Surrogate-model predictions for materials that may not exist (not first-principles results):

NiGeO2 (space group P21, No. 4); ML-r2SCAN+U; predicted gap slope with log volume: 1.56 eV
TiCaSO6 (space group P-31c, No. 163); ML-r²SCAN; predicted gap slope with log volume: -1.50 eV
CoZnBeSe3 (space group Pnc2, No. 30); ML-r2SCAN+rVV10; predicted gap slope with log volume: 1.97 eV
SrIn2GeO6 (space group Ibca); ML-r²SCAN; predicted gap slope with log volume: -4.61 eV
Ag3CsO2 (space group P23, No. 195); ML-r²SCAN; predicted gap slope with log volume: -1.49 eV
NbRb2I5Cl (space group I4mm, No. 107); ML-r2SCAN+rVV10; predicted gap slope with log volume: 0.96 eV
SrHgO2 (space group R-3m, No. 166); ML-r²SCAN; predicted gap slope with log volume: -0.75 eV
SrTeO4 (space group I41/a, No. 88); ML-r²SCAN; predicted gap slope with log volume: -1.50 eV
PtZnMo2O6 (space group P21/c, No. 14); ML-r²SCAN; predicted gap slope with log volume: 0.07 eV
Sc15Bi16TlO48 (space group R3, No. 146); ML-r²SCAN; predicted gap slope with log volume: 0.22 eV
CsRaF3 (space group Pm-3m); ML-r²SCAN; predicted gap slope with log volume: -2.50 eV
Cu2Gd2O2TeSe (space group P4mm, No. 99); ML-r²SCAN; predicted gap slope with log volume: -3.62 eV